Machine-learning estimates, not calculations

crystal, method, work of interfacial separation [J/m2]
TiB2 (0001)/IrSi (011) interface, ML-estimated r2SCAN+rVV10, 5.02